Estimates only: a machine-learned model predicted what each named method would give, and no value below is a calculation or measurement. Some random noise has been added.

For the Cl_i defect at an interface site in the LaCu2 (relaxed from COD 1524225)/Ge (110) stack (remark: an idealized interface), we find the ML-predicted r2SCAN meta-GGA minimum segregation energy (interface minus semiconductor interior, at the most favourable site) to be -4.5 eV.
The predicted dopant segregation energy for aluminum at a site normally held by Si at the interface between Pt2Ge and Si (001) (remark: an idealized interface), using ML-predicted r2SCAN meta-GGA, is about -1.9 eV.
Using ML-predicted r2SCAN meta-GGA, we find that the bulk-to-interface segregation energy for a single sodium interstitial where CaGe meets Si (001) (remark: an idealized interface) is -1.3 eV.
Based on ML-predicted r2SCAN meta-GGA, the interfacial segregation energy (energy at the preferred interface site, taking the semiconductor interior as zero) for a single palladium interstitial at the SiGe (110) face beneath a layer of Pb (remark: an idealized interface) is estimated at about -1.9 eV.
For an interface between Nb3Ge and Si (001) containing manganese at an interstitial site (remark: an idealized interface), we find the ML-predicted r2SCAN meta-GGA segregation energy to be -2.86 eV.
Next is an interstitial sodium atom placed at the Lu-on-SiGe (001) interface (remark: an idealized interface), where ML-predicted r2SCAN meta-GGA puts the segregation energy (energy change on moving the dopant from inside the semiconductor to its most stable interface site) at -0.5 eV.
Question: For gallium substituting for Si at the junction of TiSi2 and SiGe (110) (remark: an idealized interface), what is the dopant segregation energy (best interface site relative to the semiconductor interior, negative if the interface is preferred) in ML-predicted r2SCAN meta-GGA? Answer: -0.3 eV.
The ML-predicted r2SCAN meta-GGA prediction for the dopant segregation energy of the Hf_i defect at the interface that Ge (111) forms with Zr2Rh (remark: an idealized interface) is about -3.81 eV.
As for interstitial platinum at the Si (001) face beneath a layer of CuS2 (relaxed from COD 9000742) (remark: an idealized interface), the segregation energy (minimum dopant energy over interface sites minus its energy within the semiconductor) with ML-predicted r2SCAN meta-GGA comes out at -1.22 eV.
With exchange and correlation described by ML-predicted r2SCAN meta-GGA, the segregation energy (energy change on moving the dopant from inside the semiconductor to its most stable interface site) for interstitial tantalum where ScB2 meets Ge (001) (remark: an idealized interface) is -2.1 eV.
Question: For the a-Ti0.6Zn0.4O1.6/SiGe (001) interface with gallium substituting for Si (remark: an idealized interface; a learned potential made the glass), what is the energy of segregation (dopant at the optimal interface site minus dopant in the semiconductor) in ML-predicted r2SCAN meta-GGA? Answer: -0.3 eV.
The ML-predicted r2SCAN meta-GGA dopant segregation energy for magnesium on the Ge sublattice where Bi (arsenic type) meets Ge (001) (remark: an idealized interface) is -1.4 eV.
Density functional theory with ML-predicted r2SCAN meta-GGA puts the minimum segregation energy (interface minus semiconductor interior, at the most favourable site) for a single germanium atom replacing Si at the Si (111) face beneath a layer of Y3Ge5 (AlB2 type with ordered vacancies) (remark: an idealized interface) at about -0.4 eV.
The ML-predicted r2SCAN meta-GGA data give the interface segregation energy (referenced to the dopant inside the semiconductor, negative if the best interface site attracts it) for an extra scandium atom between lattice sites at the buried interface of VGe2-covered Si (001) (remark: an idealized interface) as -2.72 eV.
Density functional theory with ML-predicted r2SCAN meta-GGA puts the minimum segregation energy (interface minus semiconductor interior, at the most favourable site) for a single beryllium atom replacing Si at an interface site in the ScAl3 (Cu3Au type)/Si (110) stack (remark: an idealized interface) at -2.5 eV.
